ML estimates for possibly hypothetical materials (not simulated directly):

formula & space group & case & method & remark & result \\
\hline
Na2Zn3SnP4 & #8 & - & ML-r²SCANh & - & high-frequency dielectric constant ε_∞ 8.6 \\
SiAsSe3 & #148 & point defect Vac_As^0, As-rich chemical potentials & ML-r²SCAN+rVV10 & - & E_f 1.39 eV \\
Sc5MgAg4 & #123 & - & ML-DFT-r2SCAN & - & ħω_p 4.25 eV \\
W5Si3-type V5Si3(100)/zircon-type HfSiO4(110) interface & - & - & ML-r²SCAN+rVV10 & this method failed a lab check & work of interfacial separation 1.71 J m⁻² \\
CoPt/amorphous HfO2 interface & - & - & ML-DFT-r2SCAN & a learned potential made the glass; this method failed a lab check & Φ_m,eff 4.81 eV \\
BeTiSb2 & #122 & - & ML-r²SCAN+rVV10 & without LO-TO splitting & top zone-centre optical mode 461 cm^-1 \\
Cs3TlCu6Se5 & P31m & (10-10) surface & ML-RPBE & - & hydrogen adsorption energy calculated with the RPBE functional 0.59 eV \\
cubic YZn(100)/rock-salt NbN(100) interface & - & - & ML-r²SCAN+rVV10 & this method failed a lab check & work of interfacial separation 2.39 J m⁻² \\
Ge with an amorphous Si0.4Hf0.6O2 overlayer & - & - & ML-r²SCAN with hybrid band edges & a learned potential made the glass; this method failed a lab check & band offset CBM(Hf0.6Si0.4O2) − CBM(Ge) 3.28 eV \\
Y2O3 & #69 & point defect Au_Y & ML-r²SCAN with HSE06 band edges & further charges may be stable & (+/0) defect level above the top of the valence band 1.35 eV \\
Tl5Cu2OsBr12 & #191 & - & ML-r²SCAN+rVV10 & - & E_form -0.64 eV atom⁻¹ \\
CsLaAu2Bi2 & #194 & - & ML-DFT-r2SCAN & - & E_form -0.72 eV atom⁻¹ \\